Estimated by a model fitted to DFT

## TaIr$_3$ (100)/LaZn$_5$ (0001) stack
ML-r²SCAN+rVV10 results
work of separation: 4.6 J/m^2

## I4/mcm W2B(211) on P6/mmm YGa2(0001)
ML-r²SCAN+rVV10 results
work of separation: 3.2 J/m^2

## Pm-3m TmMg(100) on I4/mmm TaNi2(001)
ML-r²SCAN+rVV10 results
work of separation: 3.7 J/m^2

## Pt$_6$Si$_5$ (001)/Lu (0001) stack
ML-r²SCAN+rVV10 results
work of separation: 4.6 J/m^2